Properties predicted by machine learning for possibly hypothetical materials (not first-principles results).

Within ML-r²SCAN, Ta5In (No. 65) is found to have an elastic tensor component C44 of 87.2 GPa.
Within ML-r2SCAN+rVV10 and r2SCAN, ordered MgTe0.75S0.25 (No. 160) is found to have an elastic tensor component C44 of 13.8 GPa.
Within ML-r2SCAN+U, Sr4V4NiO12 (P-1) is found to have an elastic tensor component C44 of 96.1 GPa.
Within ML-r²SCAN, Ba12Mg5Ni5O30 (No. 143) is found to have an elastic tensor component C44 of 39.3 GPa.
Within ML-r2SCAN+U, Y2AuVO6 (No. 14) is found to have an elastic tensor component C44 of 46.3 GPa.
Within ML-r2SCAN+rVV10, RaLaAgTe2S (No. 2) is found to have an elastic tensor component C44 of 23.9 GPa.
NiRhCuGe (No. 216) was studied in ML-r²SCAN, where its elastic tensor component C44 equals 81.7 GPa.
AlGaAg2Cl8 (No. 19) was studied in ML-r2SCAN+rVV10, where its elastic tensor component C44 equals 5.7 GPa.
Hf4Nb3Cr6Co2Rh3 (No. 147) was studied in ML-r²SCAN, where its elastic tensor component C44 equals 74.3 GPa.
K6LaNdBi4O12 (No. 8) was studied in ML-r²SCAN, where its elastic tensor component C44 equals 24.0 GPa.
Within ML-r²SCAN, Sr3Ag2Fe2Se5S2 (I4/mmm) is found to have an elastic tensor component C44 of 18.9 GPa.
Within ML-r²SCAN, ZrMn6GaSn5 (No. 187) is found to have an elastic tensor component C44 of 53.5 GPa.
Within ML-r2SCAN+rVV10, C18H12N2S2 (No. 5) is found to have an elastic tensor component C44 of 4.6 GPa.
SrGa2Se2O2 (Cccm) was studied in ML-r2SCAN+rVV10, where its elastic tensor component C44 equals 21.7 GPa.
Within ML-r2SCAN+rVV10, La4ZrGe5 (No. 12) is found to have an elastic tensor component C44 of 47.7 GPa.
SmOSr (P-62m) was studied in ML-r²SCAN, where its elastic tensor component C44 equals 24.2 GPa.